Estimated by a model fitted to DFT

Crystal & Method & Remark & Work per unit area to separate the interface into two free surfaces [J/m2] \\
\hline
indium arsenide (110)/SnF$_3$ (111) interface & estimated r²SCAN+rVV10 & - & 0.31 \\
I4/mmm Pt2Si(101) on P21/m TiS3(001) & estimated r²SCAN+rVV10 & this method failed a lab check: work of separation & 0.98 \\
Co$_2$MnGe (110)/Sr$_3$Ti$_2$O$_7$ (001) interface & estimated r²SCAN+rVV10 & this method failed a lab check: work of separation & 1.31 \\
R-3m HgIn(10-14) on Fd-3m LaMg2(100) & estimated r²SCAN+rVV10 & - & 2.28 \\